- InIr2O6 (#65), (010)-oriented surface: ML-r2SCAN meta-GGA surface energy σ 0.9 J/m2
- calcium molybdate (#88), N interstitial defect (N(i)): ML-r²SCAN with HSE06 band edges (remark: further charges may be stable) (1+/0) level relative to the valence band maximum 2.4 eV
- Rb3H7 (#65): ML-r2SCAN meta-GGA bulk elastic modulus 13 GPa
- InNa2O2I (#180): ML-r²SCAN+rVV10 hole mass 2.9 mₑ
- La4Ti3O12 (#148): ML-r2SCAN meta-GGA high-frequency dielectric constant ε∞ (r2SCAN) 5.4
- hexagonal BeO(11-20) with a tetragonal CaWO4(001) overlayer: ML-r²SCAN+rVV10 (remark: this method failed a lab check) work of separation (WoS) 1.2 J/m2
- TlNpSnBr6 (#163), at a temperature of 300 K: ML-r²SCAN+rVV10 isotopically pure κph 0.4 W m-1 K-1
- tin (#141), isolated La impurity: ML-r2SCAN meta-GGA enthalpy of solution from the pure element -1.6 eV
- Cd(0001)–SrSnO3(001) interface: ML-r²SCAN+rVV10 (remark: this method failed a lab check) interfacial cleavage energy 0.8 J/m2
- CsClO2 (#63): ML-r2SCAN meta-GGA direction-averaged coefficient of linear thermal expansion (CLTE) at 300 K 34 ppm/K
- Mn3Ir25 (#144): ML-r2SCAN meta-GGA predicted E_gap 0.0 eV
- Tl4PdI6 (P1): ML-r²SCAN+rVV10 hole mass 1.1 mₑ
- Cs8Ni3Se8 (C2/m): ML-r²SCAN+U+rVV10 predicted E_gap 0.7 eV
- Be3Zn12CoSe16 (#217): ML-r2SCAN meta-GGA predicted E_gap 1.8 eV
- LaAl0.5Sc0.5O3/LaSc0.75In0.25O3 on BaZr0.75Sn0.25O3(001): an ML model of a dielectric-dependent hybrid+SOC (remark: this method failed a lab check) ΔEv (LaAl0.5Sc0.5O3 relative to LaSc0.75In0.25O3) 0.1 eV
- Hf2AuSi2 (#127), (221)-oriented surface: ML-r2SCAN meta-GGA E_vac − EF 4.3 eV